Estimates for ideal, clean interfaces

Task: estimate the estimated r²SCAN+rVV10 result for R-3 YI3(0001) on P-3m1 MgBe2N2(0001).
Answer: work of separation 0.19 J/m²